{"compound": "amorphous Ba30In29Ga21Sn20 oxide", "method": "ML-r2SCAN+rVV10", "remark": "a learned potential made the glass", "formation energy [eV/atom]": -2.15}